# Neural-network predictions for materials that may not exist (not calculations)

With ML-r²SCAN, we obtain for tetragonal Pd5Au2Cd in I4/mmm a bulk elastic modulus of 164 GPa.
With ML-r2SCAN+rVV10, we obtain for a-Y0.54Hf0.3Si0.16Ox (remark: a learned potential made the glass) a modulus of elasticity in tension of 117 GPa.
With ML-r2SCAN+rVV10, we obtain for rhombohedral Rb3Ca2PaTe4Se2 in R3 a bulk elastic modulus of 27.6 GPa.
Calculations on a lead titanate/YGa0.75Lu0.25O3 heterostructure, (001) orientation, at the in-plane lattice constant of KTaO3 with an ML model of a dielectric-dependent hybrid+SOC (remark: this method failed a lab check) yield a VBM of PbTiO3 relative to YGa0.75Lu0.25O3 of 1.11 eV.
With ML-r2SCAN with HSE06 band edges, we obtain for Co on La's site in LaOF in P4/nmm (in the growth that favours it most) (remark: further charges may be stable) a midgap formation energy of 1.13 eV.
Calculations on P63/mmc Ti2GaC(0001) on C2/c GdNbO4(010) with ML-r2SCAN+rVV10 (remark: this method failed a lab check) yield an interfacial work of separation of 2.59 J m⁻².
With ML-r²SCAN, we obtain for Ca2Ag4BiAs3 in P-4m2 a shear modulus μ of 17.0 GPa.
Calculations on Ni alloyed with Se (T = 600 K) with ML-r²SCAN yield a GB segregation free energy of -0.91 eV.
With ML-HSE, we obtain for interstitial O in ZnScGaO4 in P4322 (remark: further charges may be stable) a (0/−) acceptor level above the valence band of 3.13 eV.
Calculations on monoclinic Pd2Bi3 in P2/c with ML-r²SCAN yield a ΔEf of -0.21 eV atom⁻¹.
With ML-r2SCAN+rVV10 with HSE06 band edges, we obtain for a Fd-3m PrPt2 (110)/C2/c Y2MoO6 (100) stack (remark: this method failed a lab check; 4f levels left out) a barrier height ΦBn of 0.39 eV.
With ML-r2SCAN+rVV10 with HSE06 band edges, we obtain for the ruthenium (0001)/1L-Bi2Se3 junction (remark: this method failed a lab check) a barrier height ΦBn of -0.78 eV.
Calculations on monoclinic Ti2MoC3 in C2/m with ML-r²SCAN yield a bulk elastic modulus of 297 GPa.
Calculations on orthorhombic Ca4Al3Ge in Pmm2 with ML-r²SCAN yield a plasma frequency of 2.82 eV.
Calculations on a-As–Te–Se (18 at.% As, 25 at.% Te and 57 at.% Se) with ML-r2SCAN with HSE06's shift (remark: a learned potential made the glass; this method failed a lab check) yield an estimated Tauc band gap of 1.02 eV.
Calculations on the (100) surface of cubic FeCl3 in Pm-3m (from the bulk band edges) with ML-r2SCAN+U yield an ionisation energy of 8.28 eV.